amorphous 74SiO2–14TiO2–12GeO2 (mol%)
functional: ML-r²SCAN+rVV10
remark: a learned potential made the glass
E: 60 GPa

ZrHf4N5 (I4/m, tetragonal), (001) surface
functional: ML-r²SCAN
E_ads(F) from r2SCAN: -2.73 eV